Surrogate-model predictions

According to estimated DFT-HSE06, the Cl_Te–H_i pair in zinc-blende ZnTe (remark: shallow levels aren't counted) has a transition level above valence band (+2/0) of 0.7 eV.
At the estimated DFT-HSE06 level, the Na_i–O_i pair in diamond cubic Si shows a binding energy (positive if they attract) (Na_i(+1) + O_i(0) → Na_i–O_i(+1)) of 0.35 eV.
According to ML-predicted DFT-HSE06, Sb on Ge's site next to interstitial C in diamond-cubic Ge (Fd-3m) has a binding energy (positive if they attract) (Sb_Ge(+1) + C_i(-1) + e⁻ → Sb_Ge–C_i(-1)) of 0.55 eV.
According to ML-DFT-HSE06, the Fe_i–Ni_i pair in MgO (Fm-3m) has a binding energy (positive if they attract) (Fe_i(0) + Ni_i(0) → Fe_i–Ni_i(0)) of 0.49 eV.
According to ML-predicted DFT-r2SCAN, C_i diffusion in garnet Y3Al5O12 (net charge 0) has a migration barrier of 1.7 eV.
At the estimated DFT-HSE06 level, the K_Y–Si_Y pair in cubic Y2O3 (Ia-3) (remark: shallow levels aren't counted) shows a transition level above valence band (0/-1) of 1.34 eV.
At the surrogate DFT-HSE06 level, the Si_Al–C_i pair in alpha-Al2O3 (remark: shallow levels aren't counted) shows a transition level below conduction band (+1/0) of 3.47 eV.
According to surrogate DFT-HSE06, diffusion of the Ni_Ga-V_Ga complex in β-Ga2O3 (net charge +4) has a migration barrier of 3.08 eV.
According to ML-estimated DFT-HSE06, the C_O–Mn_i pair in bixbyite In2O3 (remark: shallow levels aren't counted) has a transition level above valence band (+8/+6) of 0.76 eV.
According to ML-predicted DFT-HSE06, the Cl_C–Zn_C pair in 4H-SiC (remark: shallow levels aren't counted) has a transition level above valence band (+1/0) of 2.51 eV.
At the ML-DFT-HSE06 level, the As_Ga–Mn_In pair in InGaZnO4 (P2/m) (an ordered alloy) shows a binding energy (positive if they attract) (As_Ga(+2) + Mn_In(0) → As_Ga–Mn_In(+2)) of 0.09 eV.
At the estimated DFT-HSE06 level, the Fe_Hf–N_i pair in m-HfO2 (remark: shallow levels aren't counted) shows a transition level above valence band (-2/-3) of 3.69 eV.
At the ML-DFT-HSE06 level, the C_O–N_i pair in HfZrO4 (Pc) (an ordered alloy) (remark: shallow levels aren't counted) shows a transition level above valence band (-1/-3) of 3.95 eV.
At the ML-predicted DFT-r2SCAN level, N_i diffusion in zinc-blende GaP (singly negative) shows a migration barrier of 1.31 eV.
According to ML-estimated DFT-HSE06, the O_S–Cu_i pair in zinc-blende ZnS has a binding energy (positive if they attract) (between neutral defects) of 0.5 eV.
At the ML-DFT-HSE06 level, interstitial Cu next to interstitial H in C (Fd-3m) (remark: shallow levels aren't counted) shows a transition level above valence band (0/-1) of 5.29 eV.